Predictions of a model fitted to DFT for known or invented materials:

ML-DFT-r2SCAN gives the (11-20) face of indium aluminum arsenide (In4AlAs5) in No. 160 a surface energy γ of 0.59 J/m².
ML-r2SCAN+rVV10 predicts that potassium thorium rhenium nitride (K2ThRe2N6) in No. 12 has a bulk elastic modulus of 58 GPa.
ML-r2SCAN+rVV10 gives melt-quenched amorphous Ag0.14Sb0.29Te0.35S0.22 (remark: a learned potential made the glass) a mass per unit volume of 5.71 g/cm3.
ML-r2SCAN+rVV10 gives silicon carbide (100) (F-43m) on top of zinc selenide (110) (remark: this method failed a lab check) a work of separation of 2.13 J/m².
ML-r2SCAN+rVV10 predicts that melt-quenched amorphous Al0.58Mg0.31P0.11O1.455 (remark: a learned potential made the glass) has a mass per unit volume of 2.97 g/cm3.
ML-DFT-r2SCAN predicts that a-Zr0.58Ni0.42 (remark: a learned potential made the glass) has a mass per unit volume of 7.33 g/cm3.
ML-DFT-r2SCAN gives As3TeSe2 in No. 164 a formation enthalpy of -0.02 eV/atom.
ML-DFT-r2SCAN predicts that a neutral Cu vacancy in Be2Cu2Ag in C2/c (Cu-rich) has an E_form of 1.10 eV.
ML-DFT-r2SCAN gives vanadium dissolved at low concentration in fcc indium a solution energy relative to the elemental solute of 0.74 eV.
ML-r2SCAN with HSE06 band edges predicts that interstitial Ge in BeGeN2 in No. 33 (remark: further charges may be stable) has a (0/−1) defect level above the top of the valence band of 3.77 eV.
an ML model of a dielectric-dependent hybrid + spin-orbit coupling predicts that β-Al0.5Ga1.5O3/β-Al0.75In0.5Ga0.75O3 on β-AlGaO3(010) (remark: this method failed a lab check) has a conduction-band offset (β-Al0.75In0.5Ga0.75O3 minus β-Al0.5Ga1.5O3) of -0.66 eV.
ML-r2SCAN+rVV10 predicts that Zn2In2O5 (2L) (remark: this method failed a lab check) has a work of separation of 0.437 J/m².
ML-DFT-r2SCAN predicts that a neutral vacant Os site in Sc-Os compound Sc54Os17 in No. 71 (in the osmium-rich limit) has an E_form of 1.69 eV.
ML-r2SCAN+rVV10 gives tantalum indium telluride (Ta8InTe) in No. 107 a formation enthalpy of -0.03 eV/atom.
ML-DFT-r2SCAN predicts that CaSc11Al3Si6Ag6 in R3m has a plasma frequency of 1.73 eV.
ML-DFT-r2SCAN gives V4GeSnC2 in No. 44 a bulk resistivity at room temperature of 36.5 micro-ohm cm.
ML-r2SCAN+rVV10 gives the fluorite-structured strontium fluoride (110)/antimony(0001) interface (remark: this method failed a lab check) a work of separation of 0.23 J/m².
ML-DFT-r2SCAN predicts that a neutral As vacancy in AgAsSe3 in P21 (As-rich) has an E_form of 1.28 eV.
ML-r2SCAN+rVV10 with HSE06 band edges gives monolayer WSSe (S side down) on HfSiS (remark: this method failed a lab check) an n-type Schottky barrier of 0.79 eV.
ML-r2SCAN+rVV10 gives the (001) surface of BaAgYBiO6 in P-1 a surface energy γ of 0.94 J/m².
ML-r2SCAN with HSE06's shift predicts that melt-quenched amorphous Al0.81La0.1Si0.09O1.545 (remark: a learned potential made the glass; this method failed a lab check) has a predicted optical gap E_opt from Tauc extrapolation of 6.39 eV.
ML-r2SCAN+U gives one tungsten and one platinum atom with their lattice sites swapped in platinum tungsten oxide (PtWO4) in No. 62 (charge: 0) a swap energy ΔE_swap for two nearby atoms of 5.82 eV.
ML-DFT-r2SCAN predicts that TaPt3 on diamond(001) has an interfacial energy of 4.55 J/m².
ML-DFT-r2SCAN gives melt-quenched amorphous Hf0.54La0.38Nb0.08O1.85 (remark: a learned potential made the glass) a zero-frequency dielectric constant of 21.8.